Learned estimates of DFT results for known or invented materials (not simulated directly):

formula & method & remark & formation energy [eV/atom] \\
\hline
amorphous Mo67Al33 & ML-r2SCAN meta-GGA & a learned potential made the glass & 0.07 \\
C:H glass (5 at.% H, ρ = 2.408 g/cm³) & ML-r2SCAN+rVV10 & a learned potential made the glass & 0.56 \\
lanthanum titanium silicon oxide glass (Ti/(La+Ti+Si) = 0.33, Si/(La+Ti+Si) = 0.13) & ML-r2SCAN+rVV10 & a learned potential made the glass & -3.57 \\
Ni-N glass (47 at.% N, balance Ni, ρ = 1.994 g/cm³) & ML-r2SCAN+rVV10 & a learned potential made the glass & 0.26 \\
amorphous Te22Si10Se68 & ML-r2SCAN+rVV10 & a learned potential made the glass & -0.07 \\
tantalum yttrium hafnium oxide glass (Y/(Ta+Y+Hf) = 0.19, Hf/(Ta+Y+Hf) = 0.18) & ML-r2SCAN+rVV10 & a learned potential made the glass & -3.31 \\
zinc indium zirconium oxide glass (Zn0.81In0.1Zr0.09O1.14) & ML-r2SCAN+rVV10 & a learned potential made the glass & -1.81 \\
non-crystalline Ni-W-P-Ta (30 at.% W, 19 at.% P and 19 at.% Ta, balance Ni) & ML-r2SCAN meta-GGA & a learned potential made the glass & -0.15 \\
tin boron lithium oxide glass (B/(Sn+B+Li) = 0.35, Li/(Sn+B+Li) = 0.1) & ML-r2SCAN+rVV10 & a learned potential made the glass & -2.01 \\
non-crystalline Co-Si-B (7 at.% Si and 6 at.% B, balance Co) & ML-r2SCAN meta-GGA & a learned potential made the glass & 0.04 \\
silicon potassium oxide glass (Si0.82K0.18O1.73) & ML-r2SCAN+rVV10 & a learned potential made the glass & -2.91 \\
non-crystalline Co-Nb-Fe (22 at.% Nb and 9 at.% Fe, balance Co) & ML-r2SCAN meta-GGA & a learned potential made the glass & 0.07 \\
Te-Sb-P glass (25 at.% Sb and 12 at.% P, balance Te) & ML-r2SCAN+rVV10 & a learned potential made the glass & 0.05 \\
amorphous Ti58Zn33Zr9 oxide & ML-r2SCAN+rVV10 & a learned potential made the glass & -2.92 \\
tin lithium silicon oxide glass (Li/(Sn+Li+Si) = 0.35, Si/(Sn+Li+Si) = 0.11) & ML-r2SCAN+rVV10 & a learned potential made the glass & -2.05 \\
amorphous Nb66Ta23La11 oxide & ML-r2SCAN+rVV10 & a learned potential made the glass & -2.99 \\